Machine-learning estimates, not calculations

According to surrogate r2SCAN+rVV10, CuAu(101) on MgB2(10−11) (aluminium diboride structure) (remark: this method has passed no lab check, and failed one on pairs that react) has a work of separation of 2.5 J m⁻².

At the surrogate r2SCAN+rVV10 level, dysprosium dihydride (110) (Fm-3m) on a rhodium(III) oxide (010) (Pbcn) substrate (remark: this method failed a lab check: work of separation) shows a work of separation of 4 J m⁻².

At the surrogate r2SCAN+rVV10 level, C2/m CuAl(001) on P4/mbm YB4(100) shows a work of separation of 2.6 J m⁻².

At the surrogate r2SCAN+rVV10 level, Fm-3m Mg2Si(110) on Pnma LaGaO3(100) shows a work of separation of 1.6 J m⁻².

According to surrogate r2SCAN+rVV10, tungsten carbide (10-10) (P-6m2) on a SrPd₂(100) (Fd-3m) substrate has a work of separation of 3.2 J m⁻².

According to surrogate r2SCAN+rVV10, Pt₃Ge(101) (I4/mcm) on a palladium(100) (Fm-3m) substrate has a work of separation of 3.5 J m⁻².

According to surrogate r2SCAN+rVV10, molybdenum monocarbide (10-10) (P-6m2) on a BaCu₂S₂(001) (Pnma) substrate (remark: this method failed a lab check: work of separation) has a work of separation of 2 J m⁻².

According to surrogate r2SCAN+rVV10, pentatungsten trisilicide (110) (I4/mcm) on a titanium(10-10) (P6₃/mmc) substrate has a work of separation of 4.8 J m⁻².